formula; space group; functional; optical absorption per unit volume of a small spherical particle in water between 400 and 700 nm [μm²/μm³]
AgGeTe4; Pa-3; ML-r2SCAN; 13.1
AuCNbZr2; P4/mmm; ML-r2SCAN; 13.3
Y3Pd3Ni2; Cmcm; ML-r2SCAN; 17.5
Ir2MgZr2; P4/mbm; ML-r2SCAN; 12.5